{"formula": "La3Au3Sb4", "sg": "I-43d", "xc": "ML-r2SCAN+rVV10", "estimated SOC-corrected minimum direct gap [eV]": 0.74}